Formula	Space group	Method	Absorptance averaged over the solar spectrum in the opaque limit [%]
GaRhYCa	Amm2	ML-DFT (r2SCAN)	38.3
Ga$_{2}$Ag$_{2}$Ni$_{3}$	C2/m	ML-DFT (r2SCAN)	36.3
Au$_{6}$ZnAl$_{5}$	Immm	ML-DFT (r2SCAN)	19.2
Sn$_{3}$RuCa$_{3}$Ge$_{2}$	P$\bar{6}$2m	ML-DFT (r2SCAN)	49.2
Zn$_{4}$AgBa$_{5}$	P4/mmm	ML-DFT (r2SCAN)	38.7
Sc2Mo2C3	C2/m	ML-DFT (r2SCAN)	49.2
TeNiRhZn	R3m	ML-DFT (r2SCAN)	44.5
AlZnNiTi	F$\bar{4}$3m	ML-DFT (r2SCAN)	49.8
GaAuCa$_{2}$	Amm2	ML-DFT (r2SCAN)	35.8
Ga$_{5}$Zn$_{2}$YSr$_{2}$	Immm	ML-DFT (r2SCAN)	44.5
CaHfZnAl	P4mm	ML-DFT (r2SCAN)	44.2
Ni$_{36}$Fe$_{4}$Mg$_{2}$P$_{21}$	P$\bar{6}$	ML-DFT (r2SCAN)	44.2